Surrogate-model predictions (not calculations)

According to ML-r2SCAN, La$_{3}$CAs in #63 has a room-temperature resistivity of 149 uOhm cm.